Machine-learning estimates, not calculations

{"formula": "4H-SiC", "case": "oxygen–lithium complex (O(C)–Li(i))", "xc": "estimated HSE", "binding energy E_b (O(C)^{×} + Li(i)^{•} + e⁻ -> (O(C)–Li(i))^{×}, isolated defects minus complex) [eV]": 1.43}